These calculated values have been blurred a little, so none is exact.

The predicted conduction offset (film less substrate) for AgInTe2 (110) on YF3 (111), using approximate r²SCAN+rVV10 with HSE06 band edges, is -3.66 eV.
Property: segregation energy from the bulk; system: As substituting for Si in plane 2 (site 4, 4 Si neighbors) at the a-Mo0.33Si0.67/Si interface, sample 2; approximate HSE06+SOC value: -1.27 eV.
At the approximate DFT-HSE06 level, the segregation energy (from the interior of Si0.5Ge0.5) for the Si0.5Ge0.5/Si(001) heterojunction with Tl on an interfacial Ge or Si site (1.69×10¹⁴ per cm²) (remark: the alloy is an ordered stand-in) is 0.1 eV.
System: diffusion of Ti-site Au via Ti vacancies in hcp titanium (P6_3/mmc); functional: approximate DFT-r2SCAN; vacancy formation energy: 2.0 eV.
The approximate DFT-r2SCAN value of the transition level above valence band (0/-2) for the V(Sn)–Ta(Sn) center in tetragonal rutile tin(IV) oxide (remark: the host may rearrange around Ta_Sn–v_Sn(0); Ta_Sn–v_Sn can rearrange into a lower defect) is about 0.37 eV.
[approximate DFT-HSE06] The transition level below conduction band (-1/-2) for the V(Al)–Ca(Al) center in α-aluminum(III) oxide (R-3c) (remark: Ca_Al–v_Al(-1) can rearrange into a lower defect; Ca_Al–v_Al can rearrange into a lower defect) is about 6.62 eV.
Approximate DFT-HSE06 | diffusion of La-site Y via La vacancies in hexagonal lanthanum sesquioxide (P-3m1, -3 charge state) | migration barrier (within the (0 0 1) plane) | about 1.93 eV
In this work, the hole barrier from the first layer into the second for the Mg0.5Hg0.5Te/Mg0.875Hg0.125Te heterojunction on a (001) CdTe substrate at the approximate HSE06+SOC level is about 0.51 eV.
Our approximate r²SCAN+rVV10 estimate of the unrelaxed work of separation for monolayer PtS2 on HfN(100) (remark: the sheet didn't stay whole) is about 2.4 J/m².
Using approximate PBE0, we find that the transition level above valence band (-2/-3) for the Zn(Sn)–In(Sn) center in rutile tin(IV) oxide is about 2.40 eV.
Method: approximate DFT-r2SCAN; property: lowest energy found relative to the nearest pair (charge 0, 3.26 Å apart); structure: the Y(Hf)–F(O) center in ferroelectric orthorhombic hafnium(IV) oxide; value: 0.39 eV.
The approximate DFT-HSE06 number for the segregation energy (from the interior of Ge) of a substitutional Zn impurity (Ge or Si site) at the Ge-on-Si(001) interface (1.69×10¹⁴ per cm²) is about 0.1 eV.
For reference, the approximate r²SCAN (VASP, unrelaxed, k points: 8) segregation energy from the bulk for As substituting for Ge in plane 3 (site 1, 4 Ge neighbors) at the a-Ti0.50Ge0.50/Ge interface, sample 2 is -0.63 eV.
The approximate DFT-r2SCAN functional places the lowest energy found relative to the nearest pair (charge 0, 4.31 Å apart) for the Zn(In)–F(O) center in c-diindium trioxide at about 0.60 eV.
